Surrogate-model predictions

According to estimated HSE06, a Cu–Ta defect pair (Cu_{La}–Ta_{La}) in A-lanthanum sesquioxide has a complex binding energy ((Cu_{La}–Ta_{La})′′ from Cu_{La}′′ + Ta_{La}^{×}, positive means attraction) of 0.52 eV.
At the ML-HSE06 level, a N–Ni defect pair (N_{C}–Ni_{C}) in C (carbon) (space group Fd-3m) shows a complex binding energy ((N_{C}–Ni_{C})′ from N_{C}^{×} + Ni_{C}′, positive means attraction) of 3.94 eV.
At the ML-HSE06 level, a Mo–W defect pair (Mo_{W}–W_{i}) in 2H-tungsten(IV) selenide shows a complex binding energy ((Mo_{W}–W_{i})′ from Mo_{W}^{×} + W_{i}′, positive means attraction) of 0.15 eV.
According to ML-predicted HSE06, a B–vacancy defect pair (B_{Al}–Vac_{Al}) in alpha-aluminum(III) oxide has a complex binding energy (neutral defects, positive means attraction) of 1.02 eV.
At the ML-estimated HSE06 level, Ga on Sr's site next to W on Sr's site in tetragonal SrTiO3 (space group I4/mcm) shows a complex binding energy ((Ga_{Sr}–W_{Sr})^{••} from Ga_{Sr}^{•} + W_{Sr}^{•}, positive means attraction) of 0.16 eV.
At the ML-HSE06 level, a N–Cr defect pair (N_{O}–Cr_{i}) in monoclinic gallium sesquioxide shows a complex binding energy ((N_{O}–Cr_{i})^{••} from N_{O}^{×} + Cr_{i}^{••}, positive means attraction) of 0.98 eV.
At the ML-estimated HSE06 level, Nb on Hf's site next to interstitial Mn in monoclinic HfO2 (space group P21/c) shows a complex binding energy ((Nb_{Hf}–Mn_{i})^{••} from Nb_{Hf}^{•} + Mn_{i}^{•}, positive means attraction) of 0.07 eV.
According to estimated HSE06, interstitial N next to interstitial O in wurtzite GaN (space group P63mc) has a complex binding energy ((N_{i}–O_{i})^{••} from N_{i}^{•} + O_{i}^{•}, positive means attraction) of 1.42 eV.
At the ML-estimated HSE06 level, a K–S defect pair (K_{Al}–S_{N}) in 2H-aluminium nitride shows a complex binding energy (neutral defects, positive means attraction) of 4.73 eV.
At the ML-HSE06 level, Cu on Sn's site next to Nb on Sn's site in rutile SnO2 (space group P42/mnm) shows a complex binding energy (p-type limit, EF = Ev, positive means attraction) of 0.06 eV.
According to ML-HSE06, an In–vacancy defect pair (In_{Ge}–Vac_{Ge}) in alpha-quartz germanium(IV) oxide has a complex binding energy (neutral defects, positive means attraction) of 1.99 eV.
According to ML-estimated HSE06, an In–vacancy defect pair (In_{Al}–Vac_{O}) in rhombohedral lanthanum aluminium oxide has a complex binding energy (EF = Ev + Eg/2, positive means attraction) of 0.19 eV.
According to ML-estimated HSE06, a B–W defect pair (B_{W}–W_{i}) in tungstenite (tungsten(IV) sulfide) (space group P63/mmc) has a complex binding energy (neutral defects, positive means attraction) of 4.3 eV.
At the ML-estimated HSE06 level, a Si–Zr defect pair (Si_{Zn}–Zr_{Ga}) in InGaZnO4 (indium gallium zinc oxide) (space group P2/m) (chemically ordered alloy) shows a complex binding energy ((Si_{Zn}–Zr_{Ga})^{•••} from Si_{Zn}^{••} + Zr_{Ga}^{•}, positive means attraction) of -0.45 eV.
At the ML-HSE06 level, an Ag–In defect pair (Ag_{B}–In_{B}) in cubic boron nitride shows a complex binding energy ((Ag_{B}–In_{B})^{•} from Ag_{B}^{•} + In_{B}^{×}, positive means attraction) of 0.47 eV.
At the ML-predicted HSE06 level, Mg on Sc's site next to Mo on Sc's site in cubic Sc2O3 (space group Ia-3) shows a complex binding energy ((Mg_{Sc}–Mo_{Sc})^{×} from Mg_{Sc}′ + Mo_{Sc}^{•}, positive means attraction) of 0.33 eV.
According to ML-predicted HSE06, a C–Ge defect pair (C_{O}–Ge_{Y}) in cubic yttrium sesquioxide has a complex binding energy ((C_{O}–Ge_{Y})^{×} from C_{O}′ + Ge_{Y}^{•}, positive means attraction) of 2.4 eV.
According to ML-predicted HSE06, a vacancy–K defect pair (Vac_{Si}–K_{i}) in alpha-quartz silicon(IV) oxide has a complex binding energy ((Vac_{Si}–K_{i})′′′ from Vac_{Si}′′′′ + K_{i}^{•}, positive means attraction) of 5.21 eV.
At the estimated HSE06 level, a C–Nb defect pair (C_{Te}–Nb_{Cd}) in sphalerite-type cadmium(II) telluride shows a complex binding energy ((C_{Te}–Nb_{Cd})′ from C_{Te}′′ + Nb_{Cd}^{•}, positive means attraction) of 0.85 eV.
According to ML-estimated HSE06, Zr on Si's site next to interstitial C in beta-Si3N4 (space group P63/m) has a complex binding energy ((Zr_{Si}–C_{i})^{•} from Zr_{Si}^{×} + C_{i}^{•}, positive means attraction) of 0.64 eV.
At the ML-HSE06 level, a Si–Ni defect pair (Si_{In}–Ni_{i}) in bixbyite diindium trioxide shows a complex binding energy ((Si_{In}–Ni_{i})^{•} from Si_{In}^{•} + Ni_{i}^{×}, positive means attraction) of 0.65 eV.
At the surrogate HSE06 level, Re on Ti's site next to a vacancy of Ti in rutile TiO2 (space group P42/mnm) shows a complex binding energy ((Re_{Ti}–Vac_{Ti})′ from Re_{Ti}^{•••} + Vac_{Ti}′′′′, positive means attraction) of 1.16 eV.
At the ML-HSE06 level, a defect pair of a Cr interstitial defect and a vanadium interstitial defect in 2H-moly disulfide shows a complex binding energy (p-type limit, EF = Ev, positive means attraction) of -1.02 eV.
At the estimated HSE06 level, a Te–Y defect pair (Te_{O}–Y_{Hf}) in HfZrO4 (hafnium zirconate) (space group Pc) (chemically ordered alloy) shows a complex binding energy ((Te_{O}–Y_{Hf})^{•••} from Te_{O}^{••••} + Y_{Hf}′, positive means attraction) of 1.01 eV.